Estimated by a model fitted to DFT

beta-N4Si3, Zr_Si–P_Si center
functional: surrogate HSE
pairing energy (positive if bound) for neutral defects: 1.32 eV

2H-MoS2 (P63/mmc), Si on Mo's site next to a vacancy of Mo
functional: ML-predicted HSE
remark: shallow levels aren't counted
acceptor ionization energy (0/1−): 0.21 eV

CaF2 (Fm-3m), Cd on Ca's site next to Na on Ca's site
functional: estimated HSE
remark: shallow levels aren't counted
acceptor ionization energy (0/1−): 1.62 eV

alpha-Al2O3 (R-3c), Re_Al–K_Al center
functional: surrogate HSE
pairing energy (positive if bound) for EF at the VBM: -0.66 eV

wurtzite OZn, N_O–As_Zn center
functional: ML-predicted HSE
remark: shallow levels aren't counted
(1+/0) donor level above the valence band: 2.18 eV

wurtzite GaN (P63mc), Cu_i–Mg_Ga center
functional: estimated HSE
pairing energy (positive if bound) for Mg_Ga[1−] + Cu_i[1+] -> (Mg_Ga–Cu_i)[0]: 0.88 eV

monoclinic ZrO2 (P21/c), Sc on Zr's site next to interstitial Na
functional: surrogate HSE
pairing energy (positive if bound) for EF at midgap: 0.48 eV

bixbyite In2O3, Si_In–C_In center
functional: ML-estimated HSE
pairing energy (positive if bound) for C_In[1+] + Si_In[1+] -> (C_In–Si_In)[2+]: 0.82 eV

rutile O2Ti, Ni_i–Te_O center
functional: ML-HSE
pairing energy (positive if bound) for Te_O[6+] + Ni_i[2+] -> (Te_O–Ni_i)[8+]: -0.5 eV

diamond cubic Si, Te_Si–O_Si center
functional: surrogate HSE
remark: shallow levels aren't counted
(1+/0) donor level above the valence band: 0.83 eV

zinc-blende SeZn (F-43m), diffusion of Se-site F via Se vacancies, charge state +3
functional: surrogate r²SCAN
migration barrier: 1.51 eV

CuAu-I ordered In0.5Ga0.5As, Ta_Ga–Ca_In center, an ordered alloy
functional: estimated HSE
pairing energy (positive if bound) for EF at the CBM: 0.29 eV

ferroelectric orthorhombic HfO2, Ca_Hf–C_Hf center
functional: surrogate HSE
remark: shallow levels aren't counted
(1+/0) donor level above the valence band: 0.79 eV

alpha-Ge, N_i–Bi_Ge center
functional: ML-predicted HSE
pairing energy (positive if bound) for EF at the VBM: 0.08 eV

tetragonal GeO2, Mn_i–Nb_Ge center
functional: surrogate HSE
remark: shallow levels aren't counted
(3+/2+) triple donor level above the valence band: 1.86 eV

α-quartz O2Si (P3221), N_i–Na_Si center
functional: surrogate HSE
remark: shallow levels aren't counted
(2+/1+) double donor level above the valence band: 0.55 eV

4H-CSi (P63mc), migration of the Co interstitial, charge state +2
functional: ML-estimated r²SCAN
migration barrier: 2.11 eV

wurtzite AlN (P63mc), migration of the P interstitial, charge state +3
functional: ML-predicted r²SCAN
migration barrier: 1.46 eV

β-Ga2O3 (C2/m), K_i–In_Ga center
functional: ML-HSE
pairing energy (positive if bound) for neutral defects: 0.06 eV

zinc-blende CdTe (F-43m), diffusion of Te-site F via Te vacancies, charge state +3
functional: ML-estimated HSE
migration barrier: 1.1 eV

InGaZnO4 (P2/m), As on Zn's site next to Li on Zn's site, an ordered alloy
functional: ML-predicted HSE
remark: shallow levels aren't counted
(2+/1+) double donor level below the conduction band: 0.89 eV

monoclinic ordered Hf0.5Zr0.5O2 (Pc), Sb_Hf–Ca_Zr center, an ordered alloy
functional: ML-predicted HSE
pairing energy (positive if bound) for EF at the CBM: -0.07 eV

Y3Al5O12 (Ia-3d), S migration by the interstitial mechanism, garnet, charge 0
functional: surrogate r²SCAN
migration barrier: 0.86 eV

2H-Se2W, Sb_W–P_Se center
functional: estimated HSE
pairing energy (positive if bound) for neutral defects: 0.28 eV

cubic MgO (Fm-3m), Mn_i–F_O center
functional: ML-predicted HSE
pairing energy (positive if bound) for F_O[1+] + Mn_i[3+] -> (F_O–Mn_i)[4+]: -1.29 eV

h-BN, P_B–Ga_B center
functional: surrogate HSE
pairing energy (positive if bound) for Ga_B[1−] + P_B[1−] -> (Ga_B–P_B)[2−]: 0.93 eV